Within ML-r²SCAN+U, orthorhombic V₂W₂O₁₁ (space group P2₁2₁2₁) is found to have a shear modulus G of 42.5 GPa. Within an ML model of a dielectric-dependent hybrid with spin–orbit coupling, the junction between β-(AlₓGa₁₋ₓ)₂O₃ (x = 0.75) and β-AlInₓGa₁₋ₓO₃ (x = 0.5) on a (2̄01) β-In₀.₅Ga₁.₅O₃ substrate (remark: this method failed a lab check) is found to have a band offset CBM(β-AlIn₀.₅Ga₀.₅O₃) − CBM(β-Al₁.₅Ga₀.₅O₃) of -0.67 eV. Within ML-r²SCAN+rVV10, amorphous Si73C13Ir14 at 3.084 g/cm³ (remark: a learned potential made the glass) is found to have an energy of formation ΔEf of 0.10 eV per atom. Within ML-r²SCAN+rVV10 with HSE06 band edges, F4̄3m lead selenide (110) with a F4̄3m titanium nickel tin (110) overlayer is found to have a band offset VBM(TiNiSn) − VBM(PbSe) of 0.37 eV. Within ML-RPBE, the (11-21) surface of Ru2OsO6 (space group P321) is found to have an E_ads(H) from RPBE of -0.94 eV. Within ML-r²SCAN+rVV10 with HSE06 band edges, I-42d SiO2(100) on C2/c SnNb2O6(100) is found to have a band offset VBM(SiO₂) − VBM(SnNb₂O₆) of -3.76 eV. Within ML-r²SCAN+rVV10, amorphous Fe86Si14 oxide (remark: a learned potential made the glass) is found to have an energy of formation ΔEf of -2.21 eV per atom. Within ML-r2SCAN, the monoclinic FeAl₈(AsO₄)₉(221̄) surface (space group C2) is found to have a VBM depth below vacuum of 7.33 eV. rhombohedral Cs₂Sr(SeO₃)₂ (space group R3̄m) was studied in ML-r2SCAN, where its estimated electronic band gap equals 4.95 eV. Within an ML model of the study of adsorption in HSE06+D4 (starting from r²SCAN+rVV10's structures), the tetragonal TmZnGa₃(112) surface (space group I4mm) is found to have an energy of adsorption of sulfur from D4-corrected HSE06 of -1.74 eV. the trigonal Au₃Ir₇(0001) surface (space group P3̄1m) was studied in ML-r2SCAN, where its work function equals 5.05 eV. Within ML-r2SCAN, orthorhombic MgPd₂RhAg (space group Cmmm) is found to have a shear modulus G of 50 GPa. the trigonal Ho₂Ti₇GaCu₂Sn₂(0001) surface (space group P3m1) was studied in ML-PBEsol, where its E_surf equals 1.57 J/m². Within ML-r2SCAN, F-doped Pd at 550 K is found to have a free energy change per solute atom on segregation from the bulk to grain boundaries of -0.72 eV. Within ML-r2SCAN, orthorhombic K₂Co₂O₅ (space group Cmcm) is found to have an electron effective mass of 10.6 m0. Substitutional lutetium on the scandium site in orthorhombic Sc₂O₃ (space group Fdd2) was studied in ML-r²SCAN with HSE06 band edges (remark: further charges may be stable), where its (+/0) defect level above the top of the valence band equals 0.50 eV.